Properties predicted by machine learning for real and hypothetical materials.

formula & symmetry & theory & formation enthalpy [eV atom⁻¹] \\
\hline
LaCoNi2V & R3 & ML-r2SCAN+rVV10 & -0.09 \\
Ba4Cr2TaS9 & P321 & ML-DFT (r2SCAN) & -1.83 \\